Output of a DFT surrogate for materials that may not exist (not calculations).

Task: estimate the ML-r2SCAN with HSE06's shift result for amorphous Al25Sn11.2P1.1O62.7 (remark: a learned potential made the glass; this method failed a lab check).
Answer: predicted band gap energy by the Tauc method 3.71 eV